Rough figures, taken from calculations and perturbed at random

With approximate HSE06 hybrid DFT, we obtain for Si on Hf's site next to Sr on Hf's site in monoclinic HfO2 (space group P21/c) (remark: the host may rearrange around Si_Hf–Sr_Hf(0)) a transition level above valence band (0/-2) of 0.93 eV. Calculations on F on O's site next to interstitial O in HfZrO4 (space group Pc) (an ordered alloy) with approximate HSE06 hybrid DFT (remark: the host may rearrange around F_O–O_i(+1); F_O–O_i(-1) has rearranged away from the named sites) yield a transition level above valence band (+1/-1) of 2.12 eV. Calculations on substitutional gold in silicon with approximate HSE06 hybrid DFT yield a transition level above valence band (0/-1) of 0.86 eV. With approximate HSE06 hybrid DFT, we obtain for the arsenic–fluorine complex (As_N–F_N) in gallium nitride a transition level above valence band (+2/0) of 2.25 eV. Calculations on the carbon–tin complex (C_O–Sn_In) in bixbyite indium oxide (space group Ia-3) with approximate HSE06 hybrid DFT (remark: at or just beyond a band edge in HSE06) yield a transition level above valence band (0/-1) of 3.11 eV. With approximate HSE06 hybrid DFT, we obtain for the phosphorus–carbon complex (P_C–C_i) in 4H-silicon carbide (remark: P_C–C_i(0) is lower with its parts further apart) a transition level above valence band (0/-1) of 2.11 eV. With approximate HSE06 hybrid DFT, we obtain for the calcium–sulfur complex (Ca_Al–S_N) in aluminum nitride (remark: at or just beyond a band edge in HSE06) a transition level above valence band (0/-1) of 5.85 eV. With approximate HSE06 hybrid DFT, we obtain for the gallium–vacancy complex (Ga_Al–V_Al) in α-alumina (space group R-3c) (remark: Ga_Al–v_Al can rearrange into a lower defect) a transition level above valence band (-2/-3) of 1.9 eV.